tetragonal AsGe2Sr5 (411) surface [I4/mcm]; ML-r²SCAN+rVV10; vacuum work function: 2.65 eV
hexagonal O9Pt4Ra [P-6c2], Ra vacancy migration, ion charge: 2, path: the easiest; ML-r²SCAN on a learned potential's paths; migration energy: 2.12 eV
YB12 deposited on GaN(0001); ML-r²SCAN with HSE06 band edges (remark: this method failed a lab check); ΦBn: 1.30 eV
amorphous lanthanum hafnium silicon oxide (La0.62Hf0.32Si0.06O1.69); ML-r²SCAN+rVV10 (remark: a learned potential made the glass); elastic modulus: 94 GPa
Na2NbSe3 [C2/m]; ML-r2SCAN; static dielectric constant ε0: 22.3
orthorhombic Bi2MoO6(120) on top of tetragonal CuGaSe2(101); ML-r²SCAN+rVV10 (remark: this method failed a lab check); work of interfacial separation: 0.60 J/m^2
orthorhombic Ba2BiMgSb [Cmc21], Sn at the Sb position; ML-r²SCAN+rVV10 with HSE06 band edges (remark: further charges may be stable); (0/-1) thermodynamic transition level above the valence band edge: 0.41 eV
monoclinic Sr2In(SO4)2·4H2O [P21/c]; ML-r²SCAN+U; rigidity modulus: 24.3 GPa
orthorhombic Mg2SeTe2Zn [Cmc21]; ML-r²SCAN and r²SCAN+rVV10; static dielectric constant ε0: 8.0
orthorhombic Al3PSe3 [Pmn21]; ML-r²SCAN+rVV10; bulk modulus B0: 48.5 GPa
monoclinic K3O6PuSr2 [C2/m]; ML-r2SCAN; static dielectric constant ε0: 11.3
triclinic NbS3 (niobium trisulfide) [P-1], P at the S position; ML-DD-RSH-CAM (remark: further charges may be stable); (+1/0) thermodynamic transition level above the valence band edge: 0.50 eV
rhombohedral CoPd3S (01-12) surface [R-3c]; ML-r2SCAN; vacuum work function: 5.00 eV
Ca11Sb10 [I4/mmm], (110) surface; ML-r²SCAN+rVV10; specific surface energy: 0.69 J/m^2
Cd0.0625Zn0.9375O/In0.25Al0.75N heterojunction on a (0001) ZnO substrate; ML-HSE06 + spin-orbit coupling (remark: this method failed a lab check); ΔEc (In0.25Al0.75N relative to Cd0.0625Zn0.9375O): 0.65 eV
rhombohedral C4La2MoTa [R-3m]; ML-r2SCAN; rigidity modulus: 108 GPa